Surrogate-model predictions

According to estimated HSE, the strontium-carbon pair (Sr(Sn)–C(O)) in rutile SnO2 (P4_2/mnm) has a pairing energy (C(O) (q = +2) + Sr(Sn) (q = -2) -> (C(O)-Sr(Sn)) (q = 0), positive if bound) of 2.3 eV.
According to ML-estimated HSE, the chlorine-carbon pair (Cl(i)–C(i)) in sapphire (Al2O3) has a pairing energy (C(i) (q = +2) + Cl(i) (q = +1) -> (C(i)-Cl(i)) (q = +3), positive if bound) of 0.7 eV.
According to ML-HSE, the sodium-tellurium pair (Na(i)–Te(O)) in polar orthorhombic HfO2 (Pca2_1) (remark: shallow levels aren't counted) has a transition level ε(5+/3+) measured from the VBM of 1.05 eV.
According to ML-predicted HSE, the potassium-fluorine pair (K(i)–F(S)) in tungstenite (WS2) (P6_3/mmc) has a pairing energy (F(S) (q = -1) + K(i) (q = +1) -> (F(S)-K(i)) (q = 0), positive if bound) of 0.86 eV.
At the surrogate HSE level, the silicon-selenium pair (Si(Ga)–Se(As)) in zincblende GaAs (F-43m) shows a pairing energy (neutral defects, positive if bound) of -0.1 eV.
According to estimated r²SCAN, interstitial silver diffusion in AlN (P6_3mc) (wurtzite, charge state +2) has a migration barrier of 1.09 eV.
At the ML-r²SCAN level, interstitial chromium diffusion in SiO2 (P3_221) (α-quartz, charge state +1) shows a migration barrier of 0.34 eV.
At the estimated HSE level, the carbon-bismuth pair (C(i)–Bi(C)) in cubic diamond (C) (remark: shallow levels aren't counted) shows a transition level ε(2+/+) measured from the VBM of 0.12 eV.